# Predictions of a model fitted to DFT

[ML-HSEsol] LaIn3SiC4 [Cm, no. 8]: E_form = 0.01 eV per atom
[ML-r2SCAN] LiYCO3 [Ibca, no. 73], (010) face: ionization potential (IP) = 5.48 eV